Values estimated by a neural network for known or invented materials (not simulated directly).

According to ML-r²SCAN, the neutral manganese vacancy in cubic Mn$_{11}$Si$_5$ (Pm$\bar{3}$m) (Mn-rich chemical potentials) has an E$_f$ of 0.54 eV.
At the ML-r²SCAN level, the neutral iridium vacancy in monoclinic Ca$_2$ScIrO$_6$ (C2/m) (Ir-rich chemical potentials) shows an E$_f$ of 4.87 eV.
At the ML-r²SCAN+rVV10 level, the neutral tellurium vacancy in tetragonal Mg$_2$TeS (I$\bar{4}$2d) (Te-rich chemical potentials) shows an E$_f$ of 4.06 eV.
At the ML-r²SCAN level, the neutral oxygen vacancy in orthorhombic Ca$_7$AgPt$_{24}$O$_{48}$ (Cmmm) (O-rich chemical potentials) shows an E$_f$ of 2.11 eV.
According to ML-r²SCAN, the neutral rhodium vacancy in cubic TaRh$_3$ (Pm$\bar{3}$m) (Rh-rich chemical potentials) has an E$_f$ of 2.99 eV.
According to ML-r²SCAN, a neutral U vacancy in U2Zr6P9 (P-31m) (U-rich) has an E$_f$ of 3.12 eV.
According to ML-r²SCAN, the neutral antimony vacancy in rhombohedral Na$_2$NbSbO$_6$ (R3) (Sb-rich chemical potentials) has an E$_f$ of 10.52 eV.
According to ML-r²SCAN, a neutral Cu vacancy in VPd6Cu (P4/mmm) (Cu-rich) has an E$_f$ of 1.27 eV.
According to ML-r²SCAN, the neutral nitrogen vacancy in monoclinic CaZr$_{20}$Ta$_6$N$_{27}$ (C2/m) (N-rich chemical potentials) has an E$_f$ of 1.22 eV.
At the ML-r²SCAN level, the neutral nitrogen vacancy in monoclinic Sr$_4$Ca$_4$Si$_2$SN$_4$ (P2$_1$/c) (N-rich chemical potentials) shows an E$_f$ of 2.42 eV.
According to ML-r²SCAN, the neutral silver vacancy in rhombohedral SrAg$_4$P$_2$ (R$\bar{3}$m) (Ag-rich chemical potentials) has an E$_f$ of 0.21 eV.
At the ML-r²SCAN level, the neutral tellurium vacancy in cubic Ir$_3$Te$_7$ (Im$\bar{3}$m) (Te-rich chemical potentials) shows an E$_f$ of 1.71 eV.
At the ML-r²SCAN level, the neutral nitrogen vacancy in tetragonal LiSrN (P4$_2$/mmc) (N-rich chemical potentials) shows an E$_f$ of 2.02 eV.
At the ML-r²SCAN level, the neutral tin vacancy in rhombohedral zinc tin trioxide (ZnSnO$_3$) (R3c) (Sn-rich chemical potentials) shows an E$_f$ of 10.62 eV.
At the ML-r²SCAN level, a neutral O vacancy in Sc3Ga5O12 (P21/c) (O-rich) shows an E$_f$ of 4.21 eV.
According to ML-r²SCAN+U, the neutral nickel vacancy in orthorhombic ErNiH$_3$ (Pnma) (Ni-rich chemical potentials) has an E$_f$ of 1.01 eV.
At the ML-r²SCAN level, the neutral molybdenum vacancy in orthorhombic ScMoAl (Imma) (Mo-rich chemical potentials) shows an E$_f$ of 2.08 eV.
At the ML-r²SCAN level, the neutral titanium vacancy in hexagonal TiCuAl (P6$_3$/mmc) (Ti-rich chemical potentials) shows an E$_f$ of 2.14 eV.
At the ML-HSE06 level, the neutral sulfur vacancy in triclinic C$_{20}$H$_{14}$SSe (P$\bar{1}$) (S-rich chemical potentials) shows an E$_f$ of 1.35 eV.
At the ML-r²SCAN level, a neutral Sb vacancy in F6Sb (R-3m) (Sb-rich) shows an E$_f$ of 13.68 eV.
According to ML-r²SCAN, the neutral oxygen vacancy in orthorhombic Ba$_2$Bi$_2$O$_5$ (Pnma) (O-rich chemical potentials) has an E$_f$ of 3.07 eV.
At the ML-r²SCAN level, the neutral zirconium vacancy in rhombohedral Zr$_5$As$_2$Te$_4$ (R$\bar{3}$m) (Zr-rich chemical potentials) shows an E$_f$ of 2.31 eV.
At the ML-r²SCAN level, the neutral nitrogen vacancy in monoclinic HfTi$_4$N (C2/c) (N-rich chemical potentials) shows an E$_f$ of 4.43 eV.
According to ML-r²SCAN, the neutral fluorine vacancy in orthorhombic BaGaF$_5$ (P2$_1$2$_1$2$_1$) (F-rich chemical potentials) has an E$_f$ of 5.62 eV.
According to ML-r²SCAN, the neutral aluminum vacancy in rhombohedral Sc$_3$Ni$_8$Al (R3m) (Al-rich chemical potentials) has an E$_f$ of 2.22 eV.
At the ML-r²SCAN+U level, the neutral strontium vacancy in triclinic SFWO (Sr$_2$FeWO$_6$) (P$\bar{1}$) (Sr-rich chemical potentials) shows an E$_f$ of 5.23 eV.
According to ML-r²SCAN, the neutral oxygen vacancy in rhombohedral BaAg$_3$CdW$_3$O$_{12}$ (R$\bar{3}$) (O-rich chemical potentials) has an E$_f$ of 3.89 eV.
At the ML-r²SCAN level, the neutral nitrogen vacancy in orthorhombic NaSr$_3$Te$_3$C$_4$N$_{12}$ (Cmm2) (N-rich chemical potentials) shows an E$_f$ of 0.14 eV.
According to ML-r²SCAN, a neutral N vacancy in NaSr2ReN4 (P21/m) (N-rich) has an E$_f$ of 2.94 eV.
At the ML-r²SCAN level, the neutral aluminum vacancy in trigonal Al$_{35}$O$_3$N$_{33}$ (P3m1) (Al-rich chemical potentials) shows an E$_f$ of 7.03 eV.
At the ML-r²SCAN+rVV10 level, the neutral thallium vacancy in monoclinic TlTaOBr$_2$F$_2$ (C2) (Tl-rich chemical potentials) shows an E$_f$ of 2.87 eV.
According to ML-r²SCAN, the neutral germanium vacancy in rhombohedral Sc$_2$GeAs (R$\bar{3}$m) (Ge-rich chemical potentials) has an E$_f$ of 1.23 eV.